Machine-learning estimates, not calculations

{"compound": "Cr(110) on V2C(110) (ζ-Fe2N structure)", "method": "estimated r2SCAN+rVV10", "remark": "this method has passed no lab check, and failed one on pairs that react", "ideal work of separation (W_sep) [J/m²]": 3.95}